{"formula": "Mg4Pd3Cu", "sg": "R-3m", "xc": "ML-r2SCAN", "width of hyperbolic range [eV]": 0.000}
{"formula": "Ga3Ni10Pd5", "sg": "Pccm", "xc": "ML-r2SCAN", "width of hyperbolic range [eV]": 0.000}
{"formula": "Ti3ZnIn2", "sg": "P4/mmm", "xc": "ML-r2SCAN", "width of hyperbolic range [eV]": 0.000}
{"formula": "tetragonal Th2U3Ta5C4N6", "sg": "P4mm, tetragonal", "xc": "ML-r2SCAN", "width of hyperbolic range [eV]": 0.000}
{"formula": "CaLa2ScFe", "sg": "P4/mmm", "xc": "ML-r2SCAN", "width of hyperbolic range [eV]": 0.000}
{"formula": "Fe2CuPd", "sg": "I4/mmm", "xc": "ML-r2SCAN", "width of hyperbolic range [eV]": 0.000}
{"formula": "tetragonal Ba6SiIn2", "sg": "P4_2/mnm, tetragonal", "xc": "ML-r2SCAN", "width of hyperbolic range [eV]": 0.000}
{"formula": "monoclinic Zn6Ga2Fe5Ru5", "sg": "Cm, monoclinic", "xc": "ML-r2SCAN", "width of hyperbolic range [eV]": 0.000}
{"formula": "trigonal Al3Zn3Cu2Pd2Au2", "sg": "P-3m1, trigonal", "xc": "ML-r2SCAN", "width of hyperbolic range [eV]": 0.000}
{"formula": "orthorhombic Mo2O4(AsO4)", "sg": "P2_12_12_1, orthorhombic", "xc": "ML-r2SCAN+U", "width of hyperbolic range [eV]": 0.708}
{"formula": "Zr4Sc2Ti2Al4Ni11Rh", "sg": "P4mm", "xc": "ML-r2SCAN", "width of hyperbolic range [eV]": 0.000}
{"formula": "CaNiBC", "sg": "P4/nmm", "xc": "ML-r2SCAN", "width of hyperbolic range [eV]": 0.184}
{"formula": "tetragonal YNi14Sb2Pd5Pt6", "sg": "P4mm, tetragonal", "xc": "ML-r2SCAN", "width of hyperbolic range [eV]": 0.000}
{"formula": "monoclinic Sc4SnC2S", "sg": "P2/c, monoclinic", "xc": "ML-r2SCAN", "width of hyperbolic range [eV]": 0.368}
{"formula": "tetragonal La2Ni4CoSn3", "sg": "P-4m2, tetragonal", "xc": "ML-r2SCAN", "width of hyperbolic range [eV]": 0.000}
{"formula": "tetragonal MgZr2Rh2", "sg": "P4/mbm, tetragonal", "xc": "ML-r2SCAN", "width of hyperbolic range [eV]": 0.000}
{"formula": "tetragonal Tb2Cu2In", "sg": "P4/mbm, tetragonal", "xc": "ML-r2SCAN", "width of hyperbolic range [eV]": 0.000}
{"formula": "trigonal Y2N", "sg": "P-3m1, trigonal", "xc": "ML-r2SCAN+rVV10", "width of hyperbolic range [eV]": 0.000}
{"formula": "tetragonal YScPd9Pt", "sg": "P4/mmm, tetragonal", "xc": "ML-r2SCAN", "width of hyperbolic range [eV]": 0.000}
{"formula": "orthorhombic Cu2SnSb", "sg": "Pmma, orthorhombic", "xc": "ML-r2SCAN", "width of hyperbolic range [eV]": 0.000}
{"formula": "rhombohedral Mg12InFe6", "sg": "R-3, rhombohedral", "xc": "ML-r2SCAN", "width of hyperbolic range [eV]": 0.000}
{"formula": "tetragonal Li5AlP", "sg": "P4/mmm, tetragonal", "xc": "ML-r2SCAN", "width of hyperbolic range [eV]": 0.325}
{"formula": "tetragonal In2Co5Pt30Rh3", "sg": "I4/mmm, tetragonal", "xc": "ML-r2SCAN", "width of hyperbolic range [eV]": 0.000}
{"formula": "monoclinic Sc2Y3In2", "sg": "C2/m, monoclinic", "xc": "ML-r2SCAN", "width of hyperbolic range [eV]": 0.000}
{"formula": "monoclinic CaAu9Sn2", "sg": "C2/m, monoclinic", "xc": "ML-r2SCAN", "width of hyperbolic range [eV]": 0.000}
{"formula": "hexagonal La6RuSn2", "sg": "P-62m, hexagonal", "xc": "ML-r2SCAN", "width of hyperbolic range [eV]": 0.000}
{"formula": "Rh2Si5", "sg": "C2/c", "xc": "ML-r2SCAN", "width of hyperbolic range [eV]": 0.000}
{"formula": "monoclinic WMo2Pd4", "sg": "C2/m, monoclinic", "xc": "ML-r2SCAN", "width of hyperbolic range [eV]": 0.000}
{"formula": "hexagonal SmYGa4PtRh3", "sg": "P-6m2, hexagonal", "xc": "ML-r2SCAN", "width of hyperbolic range [eV]": 0.000}
{"formula": "Ga3W2", "sg": "I4/mmm", "xc": "ML-r2SCAN", "width of hyperbolic range [eV]": 0.001}
{"formula": "tetragonal Ag6ScTaS8", "sg": "P-4m2, tetragonal", "xc": "ML-r2SCAN", "width of hyperbolic range [eV]": 0.001}
{"formula": "Zn3Ga3Pt2Rh", "sg": "P-3", "xc": "ML-r2SCAN", "width of hyperbolic range [eV]": 0.000}